ML estimates for possibly hypothetical materials (not calculations).

## amorphous Al0.8Pr0.2O1.5 on GaN
ML-r2SCAN with hybrid band edges results
remark: a learned potential made the glass; this method failed a lab check; 4f levels left out
conduction band offset Ec(Al0.8Pr0.2O1.5) − Ec(GaN): 2.34 eV

## amorphous SiO2/HfO2 with a dipole layer of Sr oxide (3.6×10¹⁴ cations/cm²)
ML-r2SCAN meta-GGA results
remark: a learned potential made the glass; this method failed a lab check; the HfO2 is largely crystalline
Vt shift: -1.148 V